Surrogate-model predictions

- ZrS(001)/Cr(111) interface: surrogate r2SCAN+rVV10 work of separation 1.7 J/m²
- Fm-3m Mg2Sn(110) on F-43m ZnTe(110): surrogate r2SCAN+rVV10 work of separation 0.5 J/m²
- YPt₃(111)/La₄Ti₃O₁₂(0001) interface: surrogate r2SCAN+rVV10 (remark: this method failed a lab check: work of separation) work of separation 2.1 J/m²
- MoP(0001)/Ti₂GaC(0001) interface: surrogate r2SCAN+rVV10 work of separation 4.9 J/m²
- Im-3m Cr(100) on Pm-3m Fe4N(100): surrogate r2SCAN+rVV10 work of separation 4.4 J/m²
- Co₂AlSi₂(01-11)/KAuO₂(010) interface: surrogate r2SCAN+rVV10 (remark: this method failed a lab check: work of separation) work of separation 0.4 J/m²
- Fm-3m RbF(100) on Pnma BaSi2O5(100): surrogate r2SCAN+rVV10 work of separation 0.5 J/m²
- CuZn(110) bonded to B-type pentoxide-structured Ta₂O₅(110): surrogate r2SCAN+rVV10 (remark: this method failed a lab check: a work of adhesion's change between two substrates) work of separation 0.9 J/m²
- Cmcm NbB(010) on P2/c InTaO4(110): surrogate r2SCAN+rVV10 (remark: this method failed a lab check: work of separation) work of separation 2.7 J/m²
- Pm-3m Ba3SnO(110) on Fm-3m Cu(110): surrogate r2SCAN+rVV10 work of separation 1.3 J/m²
- PrPt₂(100)/ZrSi(010) interface: surrogate r2SCAN+rVV10 work of separation 3.5 J/m²
- Bi₂Se₃(0001)/Sb₂Te₂Se(0001) interface: surrogate r2SCAN+rVV10 work of separation 0.3 J/m²
- V₅Si₃(110)/InOF(011) interface: surrogate r2SCAN+rVV10 (remark: this method failed a lab check: work of separation) work of separation 2.6 J/m²
- Ag(111) bonded to Al-terminated 211 MAX-structured Ta₂AlC(0001): surrogate r2SCAN+rVV10 (remark: this method has passed no lab check, and failed one on pairs that react) work of separation 2.6 J/m²
- Mo₃Te₄(01-12)/Fe(110) interface: surrogate r2SCAN+rVV10 work of separation 1.4 J/m²
- monoclinic BiVO₄(010)/Cs₂SnCl₆(111) interface: surrogate r2SCAN+rVV10 work of separation 0.3 J/m²
- InBi(001)/Pd₃Sn(100) interface: surrogate r2SCAN+rVV10 work of separation 2.4 J/m²
- HfIr₃(111)/KH(100) interface: surrogate r2SCAN+rVV10 (remark: this method failed a lab check: work of separation) work of separation 1.2 J/m²
- NbPd₃(101)/Bi₂Te₂Se(0001) interface: surrogate r2SCAN+rVV10 (remark: this method failed a lab check: work of separation) work of separation 1.9 J/m²
- TaN(10-11) [P-6m2]/cubic CdSe(111)A interface: surrogate r2SCAN+rVV10 (remark: this method failed a lab check: work of separation) work of separation 2.4 J/m²
- trigonal Pr₂O₃(0001)/MgBr₂(0001) interface: surrogate r2SCAN+rVV10 work of separation 0.4 J/m²
- CrB₄(101)/Mo₂B(001) interface: surrogate r2SCAN+rVV10 work of separation 4.8 J/m²
- BaAg₂(011)/Ba₂MgWO₆(111) interface: surrogate r2SCAN+rVV10 (remark: this method failed a lab check: work of separation) work of separation 1.4 J/m²
- Cu₃Ge(001)/SrZn₂P₂(10-11) interface: surrogate r2SCAN+rVV10 (remark: this method failed a lab check: work of separation) work of separation 1.2 J/m²
- BeO(11-20)/RbCl(110) interface: surrogate r2SCAN+rVV10 work of separation 0.4 J/m²
- TmMg(100)/Rh₂O₃(100) interface: surrogate r2SCAN+rVV10 (remark: this method failed a lab check: work of separation) work of separation 5.4 J/m²
- CoSi(100)/Ba₂PbO₄(001) interface: surrogate r2SCAN+rVV10 (remark: this method failed a lab check: work of separation) work of separation 2.3 J/m²
- Nb(110)/Pt₂Si(101) interface: surrogate r2SCAN+rVV10 work of separation 3.8 J/m²
- Ag₂F(10-10)/InSb(100) interface: surrogate r2SCAN+rVV10 (remark: this method failed a lab check: work of separation) work of separation 1.1 J/m²
- Ti₄O₅(101)/Hf₂S(0001) interface: surrogate r2SCAN+rVV10 work of separation 3.3 J/m²
- Ti₃Ge(110)/Lu₂WO₆(101) interface: surrogate r2SCAN+rVV10 (remark: this method failed a lab check: work of separation) work of separation 2.6 J/m²
- TiRe(100)/cubic GeTe(111) interface: surrogate r2SCAN+rVV10 (remark: this method failed a lab check: work of separation) work of separation 3.1 J/m²